Surrogate-model predictions

Q: What does estimated r2SCAN+rVV10 give for Co₂MnSi(211) [Fm-3m] on NaCl(100) [Fm-3m] (remark: this method failed a lab check: work of separation)?
A: The work of separation is 0.54 J/m2.

Q: What does estimated r2SCAN+rVV10 give for BAs(110) [F-43m] on SrCaSi(100) [Pnma]?
A: The work of separation is 0.94 J/m2.